A fitted model's guesses for materials that may not exist (not first-principles results)

Mg2NbN3 in Amm2, at 300 K
functional: ML-DFT-r2SCAN
isotopically pure lattice thermal conductivity: 34 W/(m K)

melt-quenched amorphous Zn$_{0.42}$In$_{0.36}$Sn$_{0.22}$O$_x$
functional: ML-r2SCAN+rVV10
remark: a learned potential made the glass
Young's modulus: 108 GPa

AgAs$_3$O$_6$ in C2
functional: ML-r2SCAN and r2SCAN+rVV10
static permittivity: 9

amorphous Ge49Al48Mg3 oxynitride with 33% N
functional: ML-DFT-HSE06
remark: a learned potential made the glass
predicted gap with tail states: 3.7 eV

amorphous Si47Nb30Hf23 oxynitride with 50% N
functional: ML-r2SCAN with HSE06's shift
remark: a learned potential made the glass; this method failed a lab check
predicted Tauc gap: 3.3 eV

CsSiI3 in R3m, (11-20) surface
functional: ML-r2SCAN+rVV10
surface energy: 0.2 J/m²

Ba$_3$LaH$_8$ in P-43m
functional: ML-DFT-r2SCAN
bulk modulus: 35 GPa

Ca$_2$As$_2$O$_7$·2H$_2$O in P-1
functional: ML-DFT-HSE06
electronic permittivity: 2.7

La$_4$RhTe$_3$ in P2/c
functional: ML-r2SCAN+rVV10
shear modulus: 25 GPa

Ba$_2$Pb(AsO$_4$)$_2$ (10-14) in R-3m
functional: ML-DFT-r2SCAN
ionization potential: 6.2 eV

La5Zn2Bi in I4/mcm
functional: ML-DFT-r2SCAN
plasma frequency: 1.9 eV

amorphous As33Ge5Se62
functional: an ML model of a learned potential
density: 4.2 g/cm³

a-Co$_{0.81}$Fe$_{0.06}$Ta$_{0.05}$B$_{0.08}$
functional: ML-DFT-r2SCAN
remark: a learned potential made the glass
formation energy: 0.1 eV/atom

β-(Al$_{0.625}$Ga$_{0.375}$)$_2$O$_3$/β-Al$_{0.75}$In$_{0.25}$GaO$_3$, (010) orientation, at the in-plane lattice constant of β-Al$_{0.5}$Ga$_{1.5}$O$_3$
functional: an ML model of a dielectric-dependent hybrid + spin-orbit coupling
remark: this method failed a lab check
hole barrier from the first layer into the second: -0.1 eV

body-centered cubic columbium, dilute In impurity
functional: ML-DFT-r2SCAN
heat of solution from its element: -0.3 eV

melt-quenched amorphous tellurium germanium oxynitride (Ge/(Te+Ge) = 0.13, N/(N+O) = 0.35)
functional: ML-DFT-r2SCAN
remark: a learned potential made the glass
static dielectric constant: 20

Ra$_2$Sn$_2$Ir$_4$PdO$_{16}$ in Cmm2
functional: ML-DFT-r2SCAN
bulk modulus: 153 GPa

Sr$_3$P$_4$ (010)/cubic CdS (110) interface
functional: ML-r2SCAN+rVV10
remark: this method failed a lab check
work of separation: 0.9 J/m²

Rh (001) on Ta$_2$O$_5$ (100)
functional: ML-r2SCAN+rVV10
remark: this method failed a lab check
work of separation: 1.5 J/m²

Ba$_3$CaS$_2$O$_9$ in P-3m1, neutral calcium monovacancy, Ca-rich regime
functional: ML-DFT-r2SCAN
defect formation energy: 6.2 eV

C$_{15}$H$_{17}$N$_3$O$_2$ in P2$_1$
functional: ML-DFT-r2SCAN
static permittivity: 3.9

amorphous Zr56Ta37N7 oxide
functional: ML-r2SCAN+rVV10
remark: a learned potential made the glass
density: 6.4 g/cm³

amorphous Al43Y37Si20 oxide
functional: an ML model of a learned potential
density: 3.7 g/cm³

Zn$_3$Sc$_2$Se$_6$ (11-20) in R3
functional: ML-DFT-r2SCAN
surface energy: 0.5 J/m²

Ho$_2$Pt$_2$Pb (201) in P4/mbm
functional: ML-DFT-r2SCAN
adsorption energy of OH by r2SCAN: -1.7 eV

K$_4$PbPu$_3$O$_{12}$ in Pna2$_1$
functional: ML-r2SCAN0
electronic permittivity: 4.3

Pd2As on InGaP2(110)
functional: ML-r2SCAN with HSE06 band edges
remark: this method failed a lab check
electron barrier: 1.0 eV

amorphous Ge42Te58
functional: ML-r2SCAN+D3
remark: a learned potential made the glass
predicted gap without tail states: 0.9 eV

amorphous Zr77Ba23 oxynitride with 44% N
functional: ML-r2SCAN with HSE06's shift
remark: a learned potential made the glass; this method failed a lab check
predicted Tauc gap: 3.1 eV

As (01-12) contact to 1L-PdS$_2$
functional: ML-r2SCAN+rVV10 with HSE06 band edges
remark: this method failed a lab check
electron barrier: 0.6 eV

Mg$_9$Ge$_4$As$_2$ in I-42m
functional: ML-DFT-r2SCAN
energy of formation: -0.4 eV per atom

Zr2GeSb3 in P-4m2, (001) surface
functional: ML-RPBE
adsorption energy of H by RPBE: 0.0 eV